# Properties predicted by machine learning for known or invented materials

[ML-r²SCAN] (0001)-oriented ScPdZn surface (space group P-3m1): work function = 4.01 eV
[ML-r2SCAN+rVV10] Y15Ag2Te2Sb (space group P42/m), V_Y^×, yttrium-rich environment: formation energy = 1.21 eV
[ML-r2SCAN with HSE06 band edges] film of YSe on β-Ga2O3 (100) (remark: this method failed a lab check): electron barrier = 0.17 eV
[ML-r2SCAN+rVV10] C6H12CuN2Zn4 (space group P21/c): electron effective mass = 2.25 electron masses